A fitted model's guesses (not simulated directly):

ML-RPBE run on WScC2 in #166, (10-14) slab finished: adsorption energy of H by RPBE = -0.3 eV
ML-r²SCAN run on Ra2V2O7 in P-1, neutral V vacancy, V-rich finished: defect formation energy = 11.7 eV
ML-r2SCAN with HSE06 band edges run on SrGe4O9 in #188, Sr vacancy, optimal growth conditions for forming the defect (remark: further charges may be stable) finished: formation energy with Fermi level in mid gap = 2.9 eV
ML-HSE run on Sn3Ba4O10 in #139, O-site Cl (remark: further charges may be stable) finished: transition level above valence band (+1/0) = 3.1 eV
ML-r²SCAN run on InFeMg3N4 in #10 finished: shear modulus = 69 GPa
ML-HSE run on Al8V5 in #160 finished: predicted band gap = 0.0 eV
ML-r²SCAN run on Ni/InGaP2(001) stack finished: interface energy = -0.2 J/m²
ML-r²SCAN run on Ag3Sn/ZnSe(001) stack finished: interface energy = 0.6 J/m²
ML-r²SCAN run on SnCu12La2I6O8 in #164, temp. 300 K finished: isotopically pure lattice thermal conductivity = 0.8 W/(m K)
ML-HSE06+SOC run on InxAl1−xN (x = 0.1875)/AlN heterostructure, coherently strained to (10−10)-oriented Al0.5625Ga0.4375N (remark: this method failed a lab check) finished: hole barrier from the first layer into the second = 0.5 eV
ML-r²SCAN run on erbium oxyselenide in #15, (100) slab (remark: 4f levels left out) finished: ionization energy = 6.1 eV
ML-PBEsol+SOC run on SnAgIn in #186 finished: phonon-limited resistivity at 300 K = 19 μΩ cm
ML-r2SCAN with HSE06 band edges run on GaCd2AgS4 in #121, Cd-site Tl, optimal growth conditions for forming the defect (remark: further charges may be stable) finished: formation energy with Fermi level in mid gap = 0.3 eV
ML-r²SCAN run on amorphous Si36.28Sc0.74O41.56N21.41 (remark: a learned potential made the glass) finished: predicted gap with tail states = 3.4 eV
ML-r2SCAN+rVV10 run on amorphous Sn18.1Ti7.7In5.6Ga3.5O65.2 (remark: a learned potential made the glass) finished: density = 6.0 g/cm³
ML-r2SCAN with HSE06 band edges run on HgCu2SiSe2S2 in #42, Si vacancy, optimal growth conditions for forming the defect (remark: further charges may be stable) finished: formation energy with Fermi level in mid gap = 3.1 eV
ML-r2SCAN+rVV10 run on SnCr2S5 in #15 finished: predicted band gap = 0.9 eV
ML-r²SCAN run on antimony in titanium at 750 K finished: free energy of segregation to grain boundaries = -0.3 eV
ML-r2SCAN+rVV10 run on YAgCs2Br6 in #87 finished: mean electron mass = 0.7 m_e
ML-r²SCAN run on CoMnSi4 in #87 finished: bulk modulus = 169 GPa
ML-r2SCAN+rVV10 run on HfSi6Te8 in #148 (remark: without LO-TO splitting) finished: top optical phonon = 403 cm-1
ML-r²SCAN run on crystalline Nb3MoC4 gate electrode on a-HfSiO4, interfacial oxygen 4.5 nm⁻² (remark: a learned potential made the glass) finished: unrelaxed work of separation = 1.6 J/m²
ML-r2SCAN with HSE06 band edges run on V3Ge/Si(110) stack, with segregated P (remark: this method failed a lab check) finished: electron barrier = 0.4 eV
ML-r²SCAN run on CoNbWSi2 in #12, (100) slab finished: work function = 4.4 eV